Compound	Space group	System	Functional	Remark	Result
YNi3/GaN (000-1) metal-semiconductor junction	-	-	ML-r²SCAN with HSE06 band edges	this method failed a lab check	Schottky barrier to the conduction band 0.85 eV
scandium nickel phosphide (Sc2NiP)	P21/m	(121) surface plane	ML-r2SCAN meta-GGA	-	r²SCAN ΔE_ads(O) -2.54 eV
glassy zirconium lutetium oxynitride (Zr0.63Lu0.37O1.044N0.514)	-	-	ML-r²SCAN+rVV10	a learned potential made the glass	E-modulus 135 GPa
Mg2Sn (110) on top of Sr2SnS4 (100)	-	-	ML-r²SCAN+rVV10 with HSE06 band edges	-	valence band lineup (Mg2Sn measured from Sr2SnS4) 3.07 eV
Ga0.875In0.125Sb–InAs heterointerface, (110) orientation, at the in-plane lattice constant of InAs0.25P0.75	-	-	ML-HSE06+SOC	this method failed a lab check	conduction band lineup (InAs measured from In0.125Ga0.875Sb) -0.76 eV
ordered Ga1.2Al0.8O3	C2/m	-	ML-r2SCAN meta-GGA	without LO-TO splitting	highest Γ-point phonon frequency 874 1/cm
calcium indium nickel oxide (CaIn4NiO9)	Fm-3m	-	ML-r2SCAN meta-GGA	-	incompressibility 166 GPa
gold tantalum sulfide (AuTaS2)	P63/mmc	-	ML-r2SCAN meta-GGA	-	shear modulus of elasticity 48.8 GPa